Properties predicted by machine learning for materials that may not exist

crystal  symmetry  theory  electron effective mass [m_0]
Fr4H3F  Pm-3m  ML-r2SCAN+rVV10  0.4